Rough figures, taken from calculations and perturbed at random

{"formula": "polar orthorhombic HfO2", "case": "Si_Hf substitution", "xc": "approximate HSE06", "transition level above valence band (0/-1) [eV]": 5.08}